Estimates for ideal, clean interfaces

MgBe2N2(10-11) (P-3m1)/Bi2Al4O9(010) (Pbam) stack | ML-r²SCAN+rVV10 | work of separation 0.55 J/m2
Fm-3m Al(100) on F-43m GaSb(110) | ML-r²SCAN+rVV10 (remark: this method failed a lab check: work of separation) | work of separation 0.95 J/m2